Machine-learning estimates, not calculations

At the ML-predicted HSE06 level, a complex of Cu replacing Hf and Ni at an interstitial site in monoclinic hafnia shows an E_bind (Fermi level at the host's own trapped hole's level, > 0 is attractive) of 0.75 eV.
At the estimated HSE06 level, a complex of C at an interstitial site and Cl at an interstitial site in diamond cubic silicon in #227 shows an E_bind (neutral pair from neutral constituents, > 0 is attractive) of 2.21 eV.
According to ML-predicted HSE06, a complex of Cu replacing Al and Lu replacing Al in sapphire (aluminum oxide) (remark: shallow levels aren't counted) has an acceptor ionization energy (0/-) of 1.64 eV.
According to ML-estimated HSE06, a complex of H replacing Si and Pt replacing C in 3C-silicon carbide has an E_bind (H_{Si}^{-} + Pt_{C}^{2+} -> (H_{Si}-Pt_{C})^{+}, > 0 is attractive) of 4.69 eV.
At the ML-estimated HSE06 level, a complex of La replacing Ga and the Zn vacancy in IGZO in #10 (ordered alloy) (remark: shallow levels aren't counted) shows a transition level ε(0/2-) measured from the VBM of 1.4 eV.
According to ML-estimated HSE06, a complex of P replacing Si and Sr replacing Si in low quartz (silicon dioxide) (remark: shallow levels aren't counted) has a transition level ε(-/3-) measured from the VBM of 7.35 eV.
At the ML-HSE06 level, diffusion of the Zn_{Zr}-V_{Zr} complex in zirconium dioxide in #137 (tetragonal, charge state -6) shows a migration barrier of 2.43 eV.
According to ML-estimated HSE06, a complex of B replacing W and Nb replacing W in tungstenite (tungsten disulphide) in #194 has an E_bind (B_{W}^{2-} + Nb_{W}^{-} -> (B_{W}-Nb_{W})^{3-}, > 0 is attractive) of -0.92 eV.